A fitted model's guesses for possibly hypothetical materials (not calculations).

Compound; Space group; Method; Electron eff. mass (ab plane) [m_0]
Ag₂ZrTeO₆; #146; ML-r2SCAN; 0.37